Estimated by a model fitted to DFT

Within ML-predicted r2SCAN+rVV10, the TbHg (100)/LaSe (100) interface is found to have an interfacial work of separation of 1.3 J m-2.
Within ML-predicted r2SCAN+rVV10, the interface between Cu (111) and VSi-terminated V3Si (001) (remark: this method has passed no lab check, and failed one on pairs that react) is found to have an interfacial work of separation of 3.6 J m-2.